Predictions of a model fitted to DFT for known or invented materials (not first-principles results)

ML-r2SCAN+rVV10 run on RbSb₂ (space group No. 64) finished: shear elastic modulus = 8 GPa